Estimates for ideal, clean interfaces

- cubic KCl(110) deposited on hexagonal SrCuAs(10-10): estimated r2SCAN+rVV10 work of separation 0.44 J/m²
- hexagonal Ti5Si3(0001) deposited on cubic LiZn(111): estimated r2SCAN+rVV10 work of separation 2.6 J/m²
- P63/mmc Co(10-11) on R-3m CdCl2(0001): estimated r2SCAN+rVV10 (remark: this method failed a lab check: work of separation) work of separation 0.24 J/m²
- tetragonal Fe2B(101) deposited on trigonal MgBr2(0001): estimated r2SCAN+rVV10 (remark: this method failed a lab check: work of separation) work of separation 0.23 J/m²
- tetragonal Cr5B3(001) deposited on cubic HfMo2(100): estimated r2SCAN+rVV10 work of separation 5.63 J/m²
- tetragonal Ti2N(111) deposited on monoclinic Al2O3(100): estimated r2SCAN+rVV10 (remark: this method failed a lab check: work of separation) work of separation 1.55 J/m²
- hexagonal Nb4AlC3(0001) deposited on orthorhombic PdF4(010): estimated r2SCAN+rVV10 (remark: this method failed a lab check: work of separation) work of separation 7.2 J/m²
- Pnma GeS(100) on Cmce Bi2TeO6(110): estimated r2SCAN+rVV10 work of separation 0.7 J/m²
- Cmcm YGe(001) on Pm-3m SmRh(110): estimated r2SCAN+rVV10 work of separation 2.15 J/m²
- R-3c Fe2O3(10-11) on R-3c Al2O3(01-12): estimated r2SCAN+rVV10 work of separation 2.03 J/m²
- hexagonal Ni3N(0001) deposited on rhombohedral MoB2(10-14): estimated r2SCAN+rVV10 work of separation 4.2 J/m²
- cubic TmIn3(110) deposited on tetragonal Na2HgO2(110): estimated r2SCAN+rVV10 (remark: this method failed a lab check: work of separation) work of separation 1.65 J/m²
- hexagonal NiSb(0001) deposited on tetragonal Ti5Se4(110): estimated r2SCAN+rVV10 work of separation 1.92 J/m²
- Li(110)/Ni2Si(100) (Co2Si structure): estimated r2SCAN+rVV10 (remark: this method has passed no lab check, and failed one on pairs that react) work of separation 2.41 J/m²
- cubic Pt(100) deposited on rhombohedral TeO3(01-12): estimated r2SCAN+rVV10 (remark: this method failed a lab check: work of separation) work of separation 2.38 J/m²
- I-42d CuInTe2(110) on Fm-3m Ar(100): estimated r2SCAN+rVV10 work of separation 0.11 J/m²
- Ag(001) on Ta-ended Ta2N(0001) (ε-Fe2N structure): estimated r2SCAN+rVV10 (remark: this method has passed no lab check, and failed one on pairs that react) work of separation 3.32 J/m²
- Pm-3m LaAlO3(110) on R-3m RbTmO2(10-14): estimated r2SCAN+rVV10 work of separation 0.94 J/m²
- hexagonal V2AlC(10-10) deposited on tetragonal PdHg(110): estimated r2SCAN+rVV10 work of separation 1.66 J/m²
- P4/mbm Hf3Si2(100) on Pbcn W2C(010): estimated r2SCAN+rVV10 work of separation 4.7 J/m²
- cubic Nb(110) deposited on hexagonal WC(11-20): estimated r2SCAN+rVV10 work of separation 5.03 J/m²
- Rh(001) on LiCl(110) (rock salt structure): estimated r2SCAN+rVV10 (remark: this method failed a lab check: a work of adhesion's change between two substrates) work of separation 0.77 J/m²
- Y(0001)/SrMoO3(110) (cubic perovskite structure): estimated r2SCAN+rVV10 (remark: this method has passed no lab check, and failed one on pairs that react) work of separation 3 J/m²
- trigonal InSiTe3(0001) deposited on trigonal Hf2N2S(0001): estimated r2SCAN+rVV10 work of separation 0.36 J/m²